Estimated by a model fitted to DFT

formula; theory; remark; work of separation [J m-2]
P6/mmm YbSi2(11-21)/P4132 Mo3Al2C(110) stack; surrogate r2SCAN+rVV10; -; 3.11
Ca(001) coating on ZrO2(110) (polar orthorhombic hafnia structure); surrogate r2SCAN+rVV10; this method failed a lab check: a work of adhesion's change between two substrates; 1.67
Fd-3m Bi2Ru2O7(111)/Pm-3m LaPb3(111) stack; surrogate r2SCAN+rVV10; -; 1.98
Li(110) coating on Li2O(110) (antifluorite type); surrogate r2SCAN+rVV10; this method failed a lab check: a work of adhesion's change between two substrates; 0.89
Pm-3m NbRh3(100)/P63/m Nb3Te4(10-10) stack; surrogate r2SCAN+rVV10; -; 2.4
Cmcm LaRh(010)/Pm-3m TmAu(111) stack; surrogate r2SCAN+rVV10; -; 2.05
F-43m CdSe(100)/P4/nmm BiOBr(001) stack; surrogate r2SCAN+rVV10; -; 0.21
P-3m1 Ni2In3(01-11)/Fm-3m SrS(100) stack; surrogate r2SCAN+rVV10; this method failed a lab check: work of separation; 0.61